monoclinic RbSb (P2$_{1}$/c); ML-r2SCAN+rVV10; Debye temperature: 121 K
IrNbVMo (Imm2); ML-r2SCAN; Debye temperature: 420 K
hexagonal InSmCaGe (P$\bar{6}$2m); ML-r2SCAN; Debye temperature: 266 K
FeAgMg2 (P4/mmm); ML-r2SCAN; Debye temperature: 333 K
trigonal Y$_{4}$Nb$_{8}$CN$_{3}$ (P$\bar{3}$m1); ML-r2SCAN; Debye temperature: 392 K
SrLaNiFeO6 (Pc); ML-r2SCAN+U; Debye temperature: 527 K
rhombohedral Al$_{9}$Ti$_{2}$La (R$\bar{3}$m); ML-r2SCAN; Debye temperature: 505 K
tetragonal Rh$_{2}$MoCu (P4/mmm); ML-r2SCAN; Debye temperature: 430 K
tetragonal Mo$_{2}$VY$_{4}$N$_{9}$ (I$\bar{4}$); ML-r2SCAN; Debye temperature: 474 K
orthorhombic Sn$_{2}$AlZnAs$_{4}$ (Fmm2); ML-r2SCAN; Debye temperature: 237 K
tetragonal PdEuGe$_{3}$ (I4mm); ML-r2SCAN; Debye temperature: 244 K
triclinic O$_{12}$H$_{10}$Br$_{4}$Hg$_{2}$Se$_{4}$ (P$\bar{1}$); ML-r2SCAN+rVV10; Debye temperature: 200 K
AsPt5Se8 (F-43m); ML-r2SCAN; Debye temperature: 174 K
monoclinic RhCuF$_{5}$ (C2/c); ML-r2SCAN+U; Debye temperature: 302 K
orthorhombic Ac$_{3}$CaS$_{4}$ (Cmmm); ML-r2SCAN; Debye temperature: 270 K
monoclinic Bi$_{4}$Nd$_{6}$Sr$_{10}$Te$_{3}$O$_{10}$ (P2$_{1}$); ML-r2SCAN; Debye temperature: 257 K